These calculated values have been blurred a little, so none is exact

1. cubic In2O3, one Al atom in place of a host In atom immediately neighbouring the Al_In substitutional defect: approximate HSE06 binding energy (positive if they attract) (Fermi level at mid-gap) -0.03 eV
2. bulk 2H-WS2, 1NN complex of the Re_W substitutional defect with a vacant W site: approximate HSE06 (remark: the donor level of Re_W is probably too deep) binding energy associated with Re_W(+1) + v_W(-1) → Re_W–v_W(0) 0.39 eV